compound & space group & method & CBM effective mass [m0] \\
\hline
MgGa3GeAsO10 & C2/c & ML-DFT (r2SCAN) & 0.32 \\
CaIrTeO$_6$ & P$\bar{3}$1c & ML-DFT (r2SCAN) & 10.7 \\
NiAl$_4$GeO$_9$ & P$\bar{1}$ & ML-r2SCAN+U & 5.3 \\
Se5 Th2 U1 & Pnma & ML-r2SCAN+rVV10 & 1.07 \\
Sr2LaBiO6 & P21/c & ML-DFT (r2SCAN) & 0.76 \\
Na2NbF6 & P42/mnm & ML-DFT (r2SCAN) & 37 \\
SrCa$_2$V$_2$S$_8$ & R$\bar{3}$ & ML-DFT (r2SCAN) & 3.3 \\
Ba$_6$NpV$_3$Mo$_2$O$_{18}$ & Cc & ML-r2SCAN+U & 6.6 \\
Fe3O2F5 & Cc & ML-r2SCAN+U & 19.7 \\
Cs2WO2F4 & C2/c & ML-DFT (r2SCAN) & 15.7 \\
Cd$_4$Se$_3$S & P1 & ML-r2SCAN+rVV10 & 0.125 \\
Cs4Cd3F10 & I4/mmm & ML-DFT (r2SCAN) & 0.51 \\
Na6Hf5Ni5Ag4O20 & P63mc & ML-r2SCAN+U & 0.73 \\
Zn2MnTa2O8 & C2/c & ML-r2SCAN+rVV10 & 3.8 \\
Cs$_2$PoCl$_6$ & Fm$\bar{3}$m & ML-r2SCAN+rVV10 & 0.69 \\
Rb$_4$GeSiSe$_6$ & P1 & ML-r2SCAN+rVV10 & 1.73 \\